Estimates, from a fitted model

# ML-estimated maximum zone-centre phonon frequency [THz]
MgSi3Sb6O18 = 29.9
CoLiC = 33.5
Cr4Na2O13 = 29.9
CoHSe2 = 37.4
TlHoS2 = 7.71
CdBaF4 = 11.9
Co2Fe0.8Cd0.2TeO6 = 21.7
cubic Mg0.79Fe0.21O (#225) = 15.2